Fe57Zr13B30 glass (at.%) by ML-r2SCAN (remark: a learned potential made the glass) => formation energy per atom -0.09 eV atom⁻¹
yttrium nitride (100) [Fm-3m] deposited on calcium molybdate (001) [I4_1/a] by ML-r²SCAN+rVV10 with HSE06 band edges => valence band offset (YN relative to CaMoO4) 3.90 eV
monolayer MoSSe (Se side down) on PdTe2 by ML-r²SCAN+rVV10 => rigid work of separation 0.30 J/m²
SrBiO3 [R-3, No. 148], at 300 K by ML-r2SCAN => isotopically pure lattice thermal conductivity 1.90 W/mK